Properties predicted by machine learning for possibly hypothetical materials (not first-principles results).

formula, method, remark, interfacial cleavage energy [J/m2]
Mo (110)/MoO3 (100) (molybdite structure), ML-r2SCAN+rVV10, this method failed a lab check, 2.56